We used a machine-learned model to estimate what the named method would give for every value below; these are not calculations or measurements. Some random noise has been added.

Note that the ML-predicted r2SCAN meta-GGA interfacial segregation energy for the aluminum-on-Ge substitution at the junction of La (fcc) and Ge(001) (remark: an idealized interface) is about -0.8 eV.
For reference, the ML-predicted r2SCAN meta-GGA segregation energy (minimum dopant energy over interface sites minus its energy within the semiconductor) for an extra platinum atom between lattice sites at the Y2O3/SiGe(001) interface (remark: an idealized interface; a learned potential made the glass) is -0.74 eV.
Note on NiAl(110) bonded to ZrC(001) with hydrogen at a dose of 2.3e14 cm^-2 in between (remark: not checked against measurements): relaxed adhesion energy (work per area to split the interface, minimized over which surface keeps the impurity) with ML-predicted r2SCAN meta-GGA is 1.53 J/m².
If ML-predicted HSE06 hybrid DFT is used for the Bi_N–Ge_Si center in disilicon dinitride oxide (Si2N2O) (Cmc2_1, #36), the resulting binding energy (neutral defects, energy released on pairing) is 1.27 eV.
Applied to the copper interstitial at the boundary between Si(001) and a film of YIr (remark: an idealized interface), ML-predicted r2SCAN meta-GGA gives the dopant segregation energy (best interface site relative to the semiconductor interior, negative if the interface is preferred) as -1.9 eV.
Entry for the Li-Ti pair ($\mathrm{Li_{i}}$–$\mathrm{Ti_{i}}$) in monoclinic Ga$_2$O$_3$: ML-predicted HSE06 hybrid DFT pairing energy (neutral pair from neutral constituents, positive means attraction) = about -0.5 eV.
The value we adopt for the ML-predicted r2SCAN meta-GGA relaxed separation work of the W(110)/LaScO3(100) junction incorporating hydrogen at 1.08 monolayer coverage (remark: not checked against measurements) is 0.49 J/m².
The work of separation after relaxation that ML-predicted r2SCAN+rVV10 assigns to W(110) on YF3(001) with 1.4e15 atoms/cm² of fluorine trapped beneath the film (remark: this method failed a lab check: a work of adhesion's change between two substrates) is about 0.56 J/m².
For a system consisting of a film of TiN(001) on NiGe(210) with 12.0 atoms of titanium per square nanometre at the interface (remark: this method has passed no lab check, and failed one on pairs that react), the ML-predicted r2SCAN+rVV10 film-substrate work of separation (including relaxation, with the impurity remaining on the surface where it is more stable) is 3.1 J/m².
We consider Bi (arsenic type) on Ge(001) with an extra vanadium atom between lattice sites at the interface (remark: an idealized interface), for which the ML-predicted r2SCAN meta-GGA interface segregation energy is -1.07 eV.
ML-predicted r2SCAN meta-GGA interfacial work of separation for Au(111) bonded to SnO2(110) with 1/4 ML of fluorine in between (remark: not checked against measurements): 1.2 J/m².
